Surrogate-model predictions

At the surrogate HSE06 level, substitutional C on the N sublattice paired with a N interstitial in wurtzite GaN (remark: shallow levels aren't counted) shows a thermodynamic charge transition level (0/-1) from the valence band of 2.98 eV.

At the estimated HSE06 level, Al occupying one C site and the Al_Si substitutional defect side by side in 3C-SiC (remark: shallow levels aren't counted) shows a E(+1/0) − E_VBM of 0.88 eV.

At the ML-estimated HSE06 level, an iron atom occupying a zirconium site paired with rhenium in place of one zirconium atom in HfZrO4 (Pc) (an ordered alloy) (remark: shallow levels aren't counted) shows a thermodynamic 0/-1 level above the valence band of 3.17 eV.

According to surrogate HSE06, a complex of B on the Al site and Na substituting for Al in wurtzite AlN (remark: shallow levels aren't counted) has a transition level above valence band (-1/-2) of 2.12 eV.

According to estimated HSE06, the Ta_Ga-Mn_i pair in beta-Ga2O3 (C2/m) (remark: shallow levels aren't counted) has a ε(+4/+3) above the valence band maximum of 1.96 eV.

At the ML-estimated HSE06 level, carbon substituting for aluminum paired with tin on the aluminum site in alpha-Al2O3 (R-3c) (remark: shallow levels aren't counted) shows an energy of the -3/-4 transition above the valence band top of 6.58 eV.

At the ML-estimated HSE06 level, W on Hf's site next to Y on Hf's site in ferroelectric orthorhombic HfO2 (remark: shallow levels aren't counted) shows a ε(-1/-2) referenced to the valence band edge of 4.97 eV.

According to surrogate HSE06, the 1NN complex of O substituting for Si with the Sb-on-Si substitution in Si-I (remark: shallow levels aren't counted) has a ε(0/-1) above the valence band maximum of 1.1 eV.